Estimated by a model fitted to DFT

formula, space group, system, method, result
zinc-blende GaAs, -, Cl atom at an interstitial site beside a V_Ga vacancy, surrogate HSE06, fixed-charge binding energy for v_Ga(-3) + Cl_i(+1) → v_Ga–Cl_i(-2) 2.08 eV
Si2N2O, Cmc21, O at a site normally held by N paired with one Te atom in place of a host N atom at nearest-neighbour distance, ML-estimated HSE06, fixed-charge binding energy for O_N(-1) + Te_N(+1) → O_N–Te_N(0) 1.77 eV
m-HfO2, -, Br-on-O substitution directly beside the Ba_Hf substitutional defect, estimated HSE06, binding energy with the Fermi level at mid-gap 1.19 eV
monoclinic ZrO2, P21/c, W substituting for Zr and I at a site normally held by O on neighbouring sites, surrogate HSE06, neutral complex dissociation energy 1.05 eV
diamond-cubic Ge, -, Sb replacing a Ge atom paired with Ti replacing a Ge atom, ML-HSE06, binding energy (positive if they attract) (Sb_Ge(+1) + Ti_Ge(0) → Sb_Ge–Ti_Ge(+1)) 0.13 eV
InGaZnO4, P2/m, "nearest-neighbour configuration of one Sb atom in place of a host Ga atom and Y substituting for Zn, an ordered alloy", estimated HSE06, "energy lowering upon pairing, Sb_Ga(+2) + Y_Zn(+1) → Sb_Ga–Y_Zn(+3) -0.56 eV"
silicon, -, Te_Si-Cu_i complex, ML-HSE06, binding energy (positive if they attract) (Te_Si(0) + Cu_i(+1) → Te_Si–Cu_i(+1)) 0.59 eV
zinc-blende InP, F-43m, single Te atom replacing P immediately neighbouring the N interstitial, estimated HSE06, energy gain upon Te_P(+1) + N_i(+1) → Te_P–N_i(+2) -0.45 eV
wurtzite ZnO, P63mc, Br on O's site next to Re on Zn's site, surrogate HSE06, pair binding energy at total charge +2 -0.66 eV
rutile SnO2, -, "lutetium atom occupying a tin site next to an extra, interstitial lithium atom", surrogate HSE06, binding energy of the pair in charge state 0 0.59 eV
4H-SiC, -, Ti substituting for Si paired with the C_Si substitutional defect at nearest-neighbour distance, estimated HSE06, binding energy of the 0 complex 0.07 eV
2H-AlN, -, nearest-neighbour configuration of an interstitial Cl atom and Ge at a site normally held by Al, estimated HSE06, "complex binding energy, Ge_Al(+1) + Cl_i(-1) → Ge_Al–Cl_i(0) 0.8 eV"